Rough figures, taken from calculations and perturbed at random

Formula	System	Theory	Remark	Transition level ε(0/+) measured from the VBM [eV]
monoclinic hafnium oxide	Sr at the Hf position	approximate DFT-HSE06	the host may rearrange around Sr_Hf(+1); the host may rearrange around Sr_Hf(0)	0.61